Formula & Functional & Remark & Result \\
\hline
Hf3Ge2 on InAlAs2(001) & ML-r2SCAN with HSE06 band edges & this method failed a lab check & n-type Schottky barrier height 0.6 eV \\
a-Fe₅₆Mo₁₂Cu₆B₂₆ (at.%) & ML-DFT (r2SCAN) & a learned potential made the glass; the modulus is about 15% above a fully relaxed glass's & Young's modulus (Y) 183 GPa \\